Surrogate-model predictions for known or invented materials.

[ML-r2SCAN] AlGaN₂(101̄0) contacted by PdH: γ_int = 1.0 J/m^2
[ML-r2SCAN] ZnTe(110) contacted by MoN: γ_int = -2.0 J/m^2
[ML-r2SCAN] 6H-SiC(0001̄) contacted by TiRu: γ_int = 2.4 J/m^2
[ML-r2SCAN] PtSn4 on AlN(000-1): γ_int = 1.8 J/m^2
[ML-r2SCAN] Tb on ZnS(110): γ_int = -4.2 J/m^2
[ML-r2SCAN] MgLa on ZnO(000-1): γ_int = -7.0 J/m^2
[ML-r2SCAN] Nb4N5 on Ge(111): γ_int = 1.6 J/m^2
[ML-r2SCAN] SiGe(110) contacted by Y₃Au₂: γ_int = -0.7 J/m^2
[ML-r2SCAN] Fe3Si on BP(001): γ_int = 2.3 J/m^2
[ML-r2SCAN] CdSe(101̄0) contacted by Rh₂Si: γ_int = 1.2 J/m^2
[ML-r2SCAN] 6H-SiC(0001) contacted by ErS: γ_int = 1.6 J/m^2
[ML-r2SCAN] ZnS(001) contacted by Ta₂Ni: γ_int = 0.7 J/m^2
[ML-r2SCAN] SiGe(110) contacted by Ti₂Pd: γ_int = 0.1 J/m^2
[ML-r2SCAN] AlN(0001̄) contacted by NiSi: γ_int = 2.1 J/m^2
[ML-r2SCAN] ZnO(0001̄) contacted by MoPt₂Si₃: γ_int = -0.8 J/m^2
[ML-r2SCAN] ZnS(110) contacted by Co₂B: γ_int = 2.0 J/m^2
[ML-r2SCAN] β-Ga₂O₃(100) contacted by NbRh: γ_int = -0.2 J/m^2
[ML-r2SCAN] VPd3 on AlP(110): γ_int = 0.3 J/m^2
[ML-r2SCAN] AlN(101̄0) contacted by Gd₃Si₅: γ_int = 1.6 J/m^2
[ML-r2SCAN] Ge(110) contacted by ScCu: γ_int = -1.1 J/m^2
[ML-r2SCAN] InGaAs₂(110) contacted by V₃Sb: γ_int = 0.9 J/m^2
[ML-r2SCAN] TaV2 on Si(111), with segregated Ti: γ_int = -0.2 J/m^2
[ML-r2SCAN] Ge(110) contacted by TaRu: γ_int = 0.4 J/m^2
[ML-r2SCAN] In₂AsP(001) contacted by RuO₂: γ_int = -1.6 J/m^2